{"formula": "In0.3125Al0.6875As0.1875P0.8125–GaAs heterointerface on a (001) AlAs substrate", "xc": "ML-HSE06 + SOC", "remark": "this method failed a lab check", "electron barrier from In0.3125Al0.6875As0.1875P0.8125 into GaAs [eV]": -0.07}
{"formula": "CdSe–HgCdS (68.75% Hg) heterointerface on a (001) InP substrate", "xc": "ML-HSE06 + SOC", "remark": "this method failed a lab check", "electron barrier from CdSe into Hg0.6875Cd0.3125S [eV]": -0.64}
{"formula": "SiGe (50% Ge)–SiGe (40.625% Ge) heterointerface on a (001) Si0.5Ge0.5 substrate", "xc": "ML-HSE06 + SOC", "remark": "this method failed a lab check", "electron barrier from Si0.5Ge0.5 into Si0.59375Ge0.40625 [eV]": -0.09}
{"formula": "CdSe–Zn0.625Cd0.3125Mg0.0625Se heterointerface on a (001) Zn0.0625Cd0.9375Se substrate", "xc": "ML-HSE06 + SOC", "remark": "this method failed a lab check", "electron barrier from CdSe into Zn0.625Cd0.3125Mg0.0625Se [eV]": 0.41}
{"formula": "HgMgSe (50% Hg)–HgCdSe (6.25% Hg) heterointerface on a (001) InP substrate", "xc": "ML-HSE06 + SOC", "remark": "this method failed a lab check", "electron barrier from Hg0.5Mg0.5Se into Hg0.0625Cd0.9375Se [eV]": -0.03}
{"formula": "SiGe (65.625% Ge)–SiGe (21.875% Ge) heterointerface on a (001) Si0.5Ge0.5 substrate", "xc": "ML-HSE06 + SOC", "remark": "this method failed a lab check", "electron barrier from Si0.34375Ge0.65625 into Si0.78125Ge0.21875 [eV]": -0.37}
{"formula": "InSb–In0.5Ga0.5As0.9375P0.0625 heterointerface on a (110) InP substrate", "xc": "ML-HSE06 + SOC", "remark": "this method failed a lab check", "electron barrier from InSb into In0.5Ga0.5As0.9375P0.0625 [eV]": -0.25}
{"formula": "ZnMgTe (81.25% Zn)–InGaSb (75% In) heterointerface on a (001) CdSe0.5Te0.5 substrate", "xc": "ML-HSE06 + SOC", "remark": "this method failed a lab check", "electron barrier from Zn0.8125Mg0.1875Te into In0.75Ga0.25Sb [eV]": -0.88}
{"formula": "HgZnTe (31.25% Hg)–InAlSb (62.5% In) heterointerface on a (001) InAs substrate", "xc": "ML-HSE06 + SOC", "remark": "this method failed a lab check", "electron barrier from Hg0.3125Zn0.6875Te into In0.625Al0.375Sb [eV]": 0.18}
{"formula": "SiGe (31.25% Ge)–GeSn (3.125% Sn) heterointerface on a (001) Si substrate", "xc": "ML-HSE06 + SOC", "remark": "this method failed a lab check", "electron barrier from Si0.6875Ge0.3125 into Ge0.96875Sn0.03125 [eV]": 0.26}
{"formula": "SiGe (46.875% Ge)–Ge heterointerface on a (001) GaAs substrate", "xc": "ML-HSE06 + SOC", "remark": "this method failed a lab check", "electron barrier from Si0.53125Ge0.46875 into Ge [eV]": 0.31}
{"formula": "In0.4375Ga0.5625Sb/GaAs on InAs(110)", "xc": "ML-HSE06 + SOC", "remark": "this method failed a lab check", "electron barrier from In0.4375Ga0.5625Sb into GaAs [eV]": -0.82}
{"formula": "SiGe (87.5% Ge)–InAlP (68.75% In) heterointerface on a (001) GaAs substrate", "xc": "ML-HSE06 + SOC", "remark": "this method failed a lab check", "electron barrier from Si0.125Ge0.875 into In0.6875Al0.3125P [eV]": 0.26}
{"formula": "InGaAs (87.5% In)–Si heterointerface on a (001) GaAs substrate", "xc": "ML-HSE06 + SOC", "remark": "this method failed a lab check", "electron barrier from In0.875Ga0.125As into Si [eV]": 0.02}
{"formula": "GaAs0.4375P0.4375Sb0.125–GaAs heterointerface on a (001) In0.875Al0.125P substrate", "xc": "ML-HSE06 + SOC", "remark": "this method failed a lab check", "electron barrier from GaAs0.4375P0.4375Sb0.125 into GaAs [eV]": -0.21}
{"formula": "In0.3125Ga0.6875As0.125Sb0.875–InAlAs (6.25% In) heterointerface on a (001) In0.0625Al0.9375P substrate", "xc": "ML-HSE06 + SOC", "remark": "this method failed a lab check", "electron barrier from In0.3125Ga0.6875As0.125Sb0.875 into In0.0625Al0.9375As [eV]": 0.13}
{"formula": "In0.3125Ga0.6875As0.8125Sb0.1875–Al0.75Ga0.25As0.8125Sb0.1875 heterointerface on a (001) InP substrate", "xc": "ML-HSE06 + SOC", "remark": "this method failed a lab check", "electron barrier from In0.3125Ga0.6875As0.8125Sb0.1875 into Al0.75Ga0.25As0.8125Sb0.1875 [eV]": 0.69}
{"formula": "AlP–In0.875Ga0.125As0.875P0.125 heterointerface on a (110) In0.4375Al0.5625As substrate", "xc": "ML-HSE06 + SOC", "remark": "this method failed a lab check", "electron barrier from AlP into In0.875Ga0.125As0.875P0.125 [eV]": -0.33}
{"formula": "InAlAs (75% In)–InGaAs (56.25% In) heterointerface on a (001) InP substrate", "xc": "ML-HSE06 + SOC", "remark": "this method failed a lab check", "electron barrier from In0.75Al0.25As into In0.5625Ga0.4375As [eV]": -0.21}
{"formula": "SiGe (43.75% Ge)–ZnMgSe (81.25% Zn) heterointerface on a (001) GaAs substrate", "xc": "ML-HSE06 + SOC", "remark": "this method failed a lab check", "electron barrier from Si0.5625Ge0.4375 into Zn0.8125Mg0.1875Se [eV]": 0.28}
{"formula": "AlGaAs (12.5% Al)–InP heterointerface on a (001) InP substrate", "xc": "ML-HSE06 + SOC", "remark": "this method failed a lab check", "electron barrier from Al0.125Ga0.875As into InP [eV]": 0.00}
{"formula": "Al0.5Ga0.5As0.75P0.25–GaAsP (31.25% P) heterointerface on a (001) GaAs0.6P0.4 substrate", "xc": "ML-HSE06 + SOC", "remark": "this method failed a lab check", "electron barrier from Al0.5Ga0.5As0.75P0.25 into GaAs0.6875P0.3125 [eV]": 0.08}
{"formula": "GaAs–Al0.0625Ga0.9375P0.625Sb0.375 heterointerface on a (001) InP substrate", "xc": "ML-HSE06 + SOC", "remark": "this method failed a lab check", "electron barrier from GaAs into Al0.0625Ga0.9375P0.625Sb0.375 [eV]": 0.41}
{"formula": "In0.1875Al0.8125As0.875Sb0.125/Al0.4375Ga0.5625As on InP(001)", "xc": "ML-HSE06 + SOC", "remark": "this method failed a lab check", "electron barrier from In0.1875Al0.8125As0.875Sb0.125 into Al0.4375Ga0.5625As [eV]": -0.16}